ML estimates

With ML-r²SCAN, we obtain for a (201) slab of Cu2 In1 Zr2 (space group P4/mbm, #127) an isotropic part of the surface stress tensor (positive for tension) of 1.52 N/m. Calculations on the (011) surface of La6In5Sn (space group Immm) with ML-r²SCAN yield an isotropic part of the surface stress tensor (positive for tension) of 0.96 N/m. With ML-r²SCAN, we obtain for a (100) slab of Al3 Mg1 Si5 (space group P-43m, #215) an isotropic part of the surface stress tensor (positive for tension) of 0.83 N/m. With ML-r²SCAN, we obtain for the (0001) surface of La6IrO12 (space group R-3) an isotropic part of the surface stress tensor (positive for tension) of 1.28 N/m. Calculations on a (111) slab of Li5 Os6 Ti7 (space group P4/mmm, #123) with ML-r²SCAN yield an isotropic part of the surface stress tensor (positive for tension) of 1.37 N/m. Calculations on a (110) slab of Ca3 O9 W2 (space group P42/nnm, #134) with ML-r²SCAN yield an isotropic part of the surface stress tensor (positive for tension) of 0.45 N/m. Calculations on a (11-20) slab of Eu1 K1 Te2 (space group R-3m, #166) with ML-r²SCAN+rVV10 yield an isotropic part of the surface stress tensor (positive for tension) of 0.19 N/m. Calculations on a (100) slab of Ba1 S4 Sn1 Sr1 (space group P21/m, #11) with ML-r²SCAN+rVV10 yield an isotropic part of the surface stress tensor (positive for tension) of 0.16 N/m. With ML-r²SCAN+rVV10, we obtain for a (001) slab of ordered SnSe0.875Te0.125 (space group P-1, #2) an isotropic part of the surface stress tensor (positive for tension) of 0.05 N/m. Calculations on a (001) slab of Ir3 O8 Pt1 (space group Immm, #71) with ML-r²SCAN yield an isotropic part of the surface stress tensor (positive for tension) of 0.86 N/m. Calculations on the (100) surface of IrNi2 (space group P4/mmm) with ML-r²SCAN yield an isotropic part of the surface stress tensor (positive for tension) of 1.91 N/m. With ML-r²SCAN, we obtain for the (001) surface of Hf3S4 (space group C2/m) an isotropic part of the surface stress tensor (positive for tension) of 0.29 N/m. With ML-r²SCAN+rVV10, we obtain for the (10-14) surface of Cs3Ir2H9 (space group R-3c) an isotropic part of the surface stress tensor (positive for tension) of 0.20 N/m. With ML-r²SCAN+rVV10, we obtain for the (010) surface of Cs3HfP8 (space group Cc) an isotropic part of the surface stress tensor (positive for tension) of 0.19 N/m. Calculations on a (101) slab of Cu1 Se3 Sr1 Y1 (space group Pnma, #62) with ML-r²SCAN+rVV10 yield an isotropic part of the surface stress tensor (positive for tension) of 0.59 N/m. Calculations on a (100) slab of C1 Mg1 Sc3 (space group Pm-3m, #221) with ML-r²SCAN yield an isotropic part of the surface stress tensor (positive for tension) of 1.22 N/m. Calculations on a (301) slab of Ba3 Hf1 O7 (space group P4/mbm, #127) with ML-r²SCAN yield an isotropic part of the surface stress tensor (positive for tension) of 0.55 N/m. Calculations on the (10-10) surface of WGe3 (space group P63/mmc) with ML-r²SCAN yield an isotropic part of the surface stress tensor (positive for tension) of 1.32 N/m. With ML-r²SCAN+U, we obtain for a (011) slab of Co1 Nb3 O11 Sr2 (space group P21/c, #14) an isotropic part of the surface stress tensor (positive for tension) of 0.20 N/m. Calculations on a (130) slab of Ge2 Ru1 Y1 (space group Immm, #71) with ML-r²SCAN yield an isotropic part of the surface stress tensor (positive for tension) of 1.62 N/m. Calculations on a (100) slab of sodium aluminum dioxide (space group Fd-3m, #227) with ML-r²SCAN yield an isotropic part of the surface stress tensor (positive for tension) of 1.08 N/m. With ML-r²SCAN+U, we obtain for a (110) slab of As2 Ni1 O6 (space group C2/c, #15) an isotropic part of the surface stress tensor (positive for tension) of 0.82 N/m. With ML-r²SCAN, we obtain for a (112) slab of C3 La4 Sc2 Se3 (space group P4bm, #100) an isotropic part of the surface stress tensor (positive for tension) of 0.98 N/m. With ML-r²SCAN, we obtain for a (11-20) slab of Ca3 Hf1 Ru4 (space group R-3m, #166) an isotropic part of the surface stress tensor (positive for tension) of 1.28 N/m. With ML-r²SCAN, we obtain for a (0001) slab of Al1 Sc2 Ti1 (space group R-3m, #166) an isotropic part of the surface stress tensor (positive for tension) of 0.86 N/m. With ML-r²SCAN, we obtain for the (10-10) surface of PtPo (space group P63/mmc) an isotropic part of the surface stress tensor (positive for tension) of 1.21 N/m. With ML-r²SCAN+rVV10, we obtain for a (210) slab of Ca1 Dy1 Rb1 Se3 (space group P21/m, #11) an isotropic part of the surface stress tensor (positive for tension) of 0.34 N/m. With ML-r²SCAN, we obtain for a (010) slab of O6 Rb1 Ta1 U1 (space group Imm2, #44) an isotropic part of the surface stress tensor (positive for tension) of -0.01 N/m. Calculations on the (100) surface of Sr2CoZrS5 (space group Cmc21) with ML-r²SCAN yield an isotropic part of the surface stress tensor (positive for tension) of 0.15 N/m. Calculations on a (110) slab of Sc8 Ti1 (space group I4/mmm, #139) with ML-r²SCAN yield an isotropic part of the surface stress tensor (positive for tension) of 0.66 N/m. Calculations on a (100) slab of Be1 Bi2 O6 (space group P42/mnm, #136) with ML-r²SCAN yield an isotropic part of the surface stress tensor (positive for tension) of 0.89 N/m. With ML-r²SCAN, we obtain for a (100) slab of Co1 Mg1 Ru1 V1 (space group F-43m, #216) an isotropic part of the surface stress tensor (positive for tension) of 1.96 N/m.